Ta2RhAu6 in #12 by ML-r2SCAN+rVV10 -> reflectance (dip in reflectance) 50 %
ScNb2Co5Ni3 in #190 by ML-r²SCAN -> reflectance (dip in reflectance) 57 %
Ca2Sc17Ga7Co10Pt4 in #6 by ML-r²SCAN -> reflectance (dip in reflectance) 48 %
Mn2ScGa in #225 by ML-r²SCAN -> reflectance (dip in reflectance) 36 %
VMnC in #189 by ML-r²SCAN -> reflectance (dip in reflectance) 51 %
Sr6V9Zn4Ir3 in #2 by ML-r²SCAN -> reflectance (dip in reflectance) 45 %
Co2Pt2O7 in #227 by ML-r²SCAN -> reflectance (dip in reflectance) 13 %
Zr4SnCBi in #63 by ML-r²SCAN -> reflectance (dip in reflectance) 42 %
BaMgCo2 in #194 by ML-r²SCAN -> reflectance (dip in reflectance) 44 %
LiPrZn2Al2 in #65 by ML-r²SCAN -> reflectance (dip in reflectance) 54 %
Sc4HfPt5 in #123 by ML-r²SCAN -> reflectance (dip in reflectance) 15 %
Nb5Mo4Au in P4/mmm by ML-r²SCAN -> reflectance (dip in reflectance) 54 %
La2Zn4In3Al in P-4m2 by ML-r²SCAN -> reflectance (dip in reflectance) 54 %
Ca2YGa2 in #71 by ML-r²SCAN -> reflectance (dip in reflectance) 42 %
In6Mn2CO in #225 by ML-r²SCAN -> reflectance (dip in reflectance) 55 %
Y6GaTe3Se2 in #12 by ML-r2SCAN+rVV10 -> reflectance (dip in reflectance) 24 %
Cu2GeSiAs4 in #82 by ML-r²SCAN -> reflectance (dip in reflectance) 21 %
CoPtIrSr in #216 by ML-r²SCAN -> reflectance (dip in reflectance) 51 %
Ca3Bi2RhSi9 in P-3m1 by ML-r²SCAN -> reflectance (dip in reflectance) 49 %
thorium digermanide in #63 by ML-r²SCAN -> reflectance (dip in reflectance) 47 %
Ce2Ir5B2 in #166 by ML-r²SCAN -> reflectance (dip in reflectance) 54 %
Co2Pd4SiP3 in #115 by ML-r²SCAN -> reflectance (dip in reflectance) 43 %
MnPtCu2 in #119 by ML-r²SCAN -> reflectance (dip in reflectance) 56 %
YSc2Nb7SnIr9 in #129 by ML-r²SCAN -> reflectance (dip in reflectance) 50 %